# Properties predicted by machine learning for materials that may not exist (not simulated directly)

Task: estimate the ML-r2SCAN+rVV10 result for trigonal Pr2O3(0001) on top of Xe(110) (remark: this method failed a lab check).
Answer: work of separation 0.18 J/m²

Task: estimate the ML-r2SCAN+rVV10 result for I4/mmm In(101) on P42/mmc PtS(100) (remark: this method failed a lab check).
Answer: work of separation 1.86 J/m²

Q: What does ML-r2SCAN+rVV10 give for CaSO4(010) on top of Au(110), coincidence cell 3 (remark: this method failed a lab check)?
A: The work of separation is 0.52 J/m².

Q: What does ML-r2SCAN+rVV10 give for RbBr(110) on top of Cu2O(110), coincidence cell 2 (remark: this method failed a lab check)?
A: The work of separation is 0.80 J/m².

Q: What does ML-r2SCAN+rVV10 give for Fm-3m LaH2(111) on I4/mcm Ta2B(101) (remark: this method failed a lab check)?
A: The work of separation is 2.40 J/m².

Task: estimate the ML-r2SCAN+rVV10 result for Cu2MgSiSe4(110) on top of TlInSe2(110) (remark: this method failed a lab check).
Answer: work of separation 0.30 J/m²

Q: What does ML-r2SCAN+rVV10 give for I4/mmm Rb2HgO2(101) on Amm2 KNbO3(100) (remark: this method failed a lab check)?
A: The work of separation is 0.53 J/m².

Q: What does ML-r2SCAN+rVV10 give for BaZrO3(100) on top of RbAu(110) (remark: this method failed a lab check)?
A: The work of separation is 0.80 J/m².

Task: estimate the ML-r2SCAN+rVV10 result for P42/mnm TiO2(110) on I-4 ZnGa2Te4(100) (remark: this method failed a lab check).
Answer: work of separation 0.22 J/m²

Q: What does ML-r2SCAN+rVV10 give for Li(110) on top of Ti8C5(01-12) (remark: this method failed a lab check)?
A: The work of separation is 1.77 J/m².

Q: What does ML-r2SCAN+rVV10 give for TaB2(10-12) on top of TbTe(100) (remark: this method failed a lab check)?
A: The work of separation is 2.14 J/m².

Task: estimate the ML-r2SCAN+rVV10 result for Ca(100) on top of ZnIn2Te4(001), coincidence cell 2 (remark: this method failed a lab check).
Answer: work of separation 2.28 J/m²

Task: estimate the ML-r2SCAN+rVV10 result for Im-3m Fe(100) on Fm-3m HfC(100) (remark: this method failed a lab check).
Answer: work of separation 3.55 J/m²

Task: estimate the ML-r2SCAN+rVV10 result for WS2(0001) on top of Si2CN4(100) (remark: this method failed a lab check).
Answer: work of separation 0.25 J/m²

Task: estimate the ML-r2SCAN+rVV10 result for Fd-3m ScNi2(111) on P21/m TaSe3(10-2) (remark: this method failed a lab check).
Answer: work of separation 2.38 J/m²

Task: estimate the ML-r2SCAN+rVV10 result for CuInO2(11-20) on top of InP(110) (remark: this method failed a lab check).
Answer: work of separation 1.10 J/m²

Task: estimate the ML-r2SCAN+rVV10 result for PbSe(100) on top of TbAs(100) (remark: this method failed a lab check).
Answer: work of separation 0.87 J/m²

Task: estimate the ML-r2SCAN+rVV10 result for ZrW2(111) on top of Ba5Ta4O15(0001) (remark: this method failed a lab check).
Answer: work of separation 2.09 J/m²

Task: estimate the ML-r2SCAN+rVV10 result for YNiBi(110) on top of BaAgSb(0001) (remark: this method failed a lab check).
Answer: work of separation 0.89 J/m²

Q: What does ML-r2SCAN+rVV10 give for K2PtCl6(100) on top of Bi2S3(100) (remark: this method failed a lab check)?
A: The work of separation is 0.20 J/m².

Q: What does ML-r2SCAN+rVV10 give for YMg(100) on top of SnO2(110) (remark: this method failed a lab check)?
A: The work of separation is 4.48 J/m².

Q: What does ML-r2SCAN+rVV10 give for CuS2(100) on top of AlInP2(100) [zincblende (110)] (remark: this method failed a lab check)?
A: The work of separation is 0.88 J/m².

Task: estimate the ML-r2SCAN+rVV10 result for NbAs(001) on top of MgTe(10-10) (remark: this method failed a lab check).
Answer: work of separation 1.74 J/m²

Task: estimate the ML-r2SCAN+rVV10 result for P42/mnm ZnF2(110) on Fd-3m Mn3O4(100) (remark: this method failed a lab check).
Answer: work of separation 1.43 J/m²